Neither calculated nor measured, every value below is a machine-learned model's estimate of what the named method would find. Some random noise has been added.

With the ML-estimated HSE06 functional, the binding energy (drop in energy from two distant neutral defects to one neutral pair) for As at a site normally held by Si and a single Bi atom replacing C side by side in 3C-SiC works out to 1.15 eV.
Note on P on the Ge sublattice and substitutional Ba on the Si site on neighbouring sites in SiGe (F-43m): neutral-pair binding energy with ML-estimated HSE06 is 2.2 eV.
What does ML-estimated HSE06 give for the interstitial detachment energy (cost of moving the added interstitial far from the cluster, all species neutral) of Si containing the Nb_i defect attached to a vacant site bordered by three Sn in substitutional positions? 1.80 eV.
If you need the pair stabilization energy (energy saved by combining two neutral defects into a neutral complex) for rutile GeO2 containing interstitial Au and the Se-on-O substitution as nearest neighbours, ML-estimated HSE06 gives 0.3 eV.
Checked the ML-estimated r2SCAN impurity-modified work of separation for the Pb(001)/Sn-ended Zr2SnC(0001) (211 MAX structure) interface after the addition of 4.4e14 atoms/cm² of Zr (remark: not checked against measurements) and got about 1.7 J/m².
Q: What is the ML-estimated r2SCAN segregation energy (dopant energy at the best interface site minus that inside the semiconductor) for one B atom in an interstitial position at the plane of contact between Mo (bcc) and Si(110) (remark: an idealized interface)? A: -3.3 eV.
ML-estimated HSE06 puts the total binding energy (fully separated minus clustered, neutral charge states throughout) for a vacant site bordered by one Al and three S in substitutional positions in germanium at 6.0 eV.
For a single C interstitial directly beside Ca on the Ge sublattice in SiGe, ordered as zinc blende (the real alloy is random), the binding energy (neutral pair relative to its separate neutral parts, positive if bound) expected from ML-estimated HSE06 is 2.1 eV.
In the case of the Cu(001)/Al-ended 211 MAX-type V2AlC(0001) interface with a sheet density of 8.0e14 B atoms per cm² (remark: this method has passed no lab check, and failed one on pairs that react), the relaxed adhesion energy (work per area to split the interface, minimized over which surface keeps the impurity) from ML-estimated r2SCAN+rVV10 is about 3.0 J/m².
For the nearest-neighbour configuration of Ta on the Sn sublattice and As on the Sn sublattice in SnO, ML-estimated HSE06 gives the pair binding strength (energy by which the neutral pair lies below its separate neutral constituents) as 0.5 eV.
In ML-estimated HSE06, the neutral binding energy (referenced to the two isolated neutral defects, positive if pairing is favoured) associated with Cu at an interstitial site adjacent to Ni occupying one Ga site in GaN is 2.17 eV.
Applied to Ca at a site normally held by Si with the Li_i defect as its nearest neighbour in 3C-SiC, ML-estimated HSE06 gives the pairing energy (isolated neutral defects minus neutral pair, positive if bound) as 2.40 eV.
